Estimates for ideal, clean interfaces

Q: What does surrogate r2SCAN+rVV10 give for Pm-3m TiRu(110) on Pnma ThSe2(001) (remark: this method failed a lab check: work of separation)?
A: The work of separation (WoS) is 2.17 J/m².

Q: What does surrogate r2SCAN+rVV10 give for a cubic ScPd₃(110)/hexagonal cobalt(101̄0) junction?
A: The work of separation (WoS) is 3.6 J/m².

Task: estimate the surrogate r2SCAN+rVV10 result for Pm-3m LaMg(111) on P63/mmc Zr(10-11).
Answer: work of separation (WoS) 2.17 J/m²

Task: estimate the surrogate r2SCAN+rVV10 result for Pnma PtSi(100) on P42/mnm Ti2N(210).
Answer: work of separation (WoS) 3.85 J/m²